# Learned estimates of DFT results for materials that may not exist

[ML-r²SCAN+rVV10] AgMg2Br5 (C2/c): valence-band separation E_v1 − E_v2 = 0.046 eV
[ML-r²SCAN+rVV10 with HSE06 band edges] Ag₂In₂Se₃S (P-1, no. 2), point defect As_S, optimal growth conditions for forming the defect (remark: further charges may be stable): formation energy (charge -1, Fermi level at VBM) = 1.79 eV